Properties predicted by machine learning for known or invented materials (not simulated directly).

ML-r2SCAN+rVV10 predicts that Mn(100) [Fm-3m] on orthorhombic K2Se3(110), coincidence cell 3 (remark: this method failed a lab check) has a work of separation (WoS) of 2.04 J/m2.